Rough figures, taken from calculations and perturbed at random.

The short answer is that the approximate HSE06 + spin-orbit coupling electron barrier from the first layer into the second for the In<sub>0.5</sub>Al<sub>0.5</sub>As<sub>0.0625</sub>P<sub>0.9375</sub>/GaAsP (P fraction 0.125) heterojunction (substrate: GaAs(001)) is about 0.2 eV.
The approximate hybrid DFT (HSE06) data give the top of the highest hop in which the guest moves for vacancy-assisted diffusion of substitutional Cl on O sites in wurtzite beryllium oxide (+3 charge state) (remark: The guest and the vacancy have formal charges of one sign, so they may repel, and be kept together only by the definition) as 1.36 eV.
For tin incorporated on aluminum, gallium or indium sites at the interface between In<sub>0.5</sub>Al<sub>0.5</sub>P and the In<sub>0.5</sub>Ga<sub>0.5</sub>P(001) substrate (1.55×10¹⁴ per cm²), the approximate DFT (r2SCAN) segregation energy (from the interior of In0.5Al0.5P) is about 0.0 eV.
Density functional theory with approximate r2SCAN+rVV10 puts the work of separation for a tin(100)/sodium chloride (001) stack (remark: this method failed a lab check: a work of adhesion's change between two substrates) at about 0.18 J/m².
Applied to N on O's site next to Ta on Sn's site in rutile SnO2 (P42/mnm), approximate hybrid DFT (HSE06) gives the metastable transition level below conduction band (+3/+2) as 2.39 eV.
Approximate PBE0 puts the transition level above valence band (+1/0) for a complex of F at an interstitial site and a N atom occupying an O lattice site (F<sub>i</sub>–N<sub>O</sub>) in bixbyite indium(III) oxide (remark: N_O–F_i(+1) can rearrange into a lower defect; the host may rearrange around N_O–F_i(+1); N_O–F_i(0) can rearrange into a lower defect; the host may rearrange around N_O–F_i(0); N_O–F_i can rearrange into a lower defect) at 2.4 eV.
Question: For tetragonal titanium aluminide (110) on a cubic zinc sulfide (110) substrate (remark: this method failed a lab check: work of separation), what is the work of separation in approximate r2SCAN+rVV10? Answer: 1.57 J/m².
With the approximate r2SCAN (Ansatz, on VASP's structure, k points: 4) functional, the segregation energy from the bulk for Se for Si in plane 1 (site 1, with 4 Si as neighbours) at a contact of amorphous Pt0.50Si0.50 on Si, sample 1 works out to -1.37 eV.
With approximate hybrid DFT (HSE06), the transition level above valence band (+2/+1) for a complex of interstitial O and a F atom occupying an O lattice site (O<sub>i</sub>–F<sub>O</sub>) in alpha-aluminum oxide (remark: the host may rearrange around F_O–O_i(+2); the host may rearrange around F_O–O_i(+1)) is about 1.2 eV.
[approximate r2SCAN+rVV10 with HSE06 band edges] The electron barrier from the lower sheet into the upper for a Mo<sub>0.75</sub>W<sub>0.25</sub>Se<sub>2</sub>/WTeS heterobilayer is about 0.16 eV.
